ML-r2SCAN+rVV10 gives the (20-1) surface of Nb6NiTe4Se8 [C2/m] a work function of 5.19 eV.
ML-RPBE predicts that the (001) surface of La2Ni2Ga [Immm] has a Cl adsorption energy (RPBE) of -2.59 eV.
ML-r2SCAN+U gives NbVO4 [C2] a m_e* of 2.00 m₀.
ML-r²SCAN predicts that Sn at infinite dilution in body-centered cubic Mo has an E_sol relative to the pure solute element of 0.58 eV.
ML-r2SCAN with HSE06's shift predicts that melt-quenched amorphous silicon aluminum boron titanium oxide (Si0.46Al0.27B0.16Ti0.11O1.785) (remark: a learned potential made the glass; this method failed a lab check) has an estimated Tauc-plot optical bandgap of 4.59 eV.
ML-HSE06 gives the S_N defect in Ca5Tc2N7 [P-1] (remark: further charges may be stable) an acceptor level (0/1-) above E_v of 1.39 eV.
ML-HSE06+SOC gives In0.25Ga0.75As/In0.375Ga0.625As on InP(001) (remark: this method failed a lab check) a valence band offset (In0.25Ga0.75As relative to In0.375Ga0.625As) of 0.04 eV.
ML-r2SCAN+rVV10 gives Na2NbSe3 [P-43m] a m_e* of 2.56 m₀.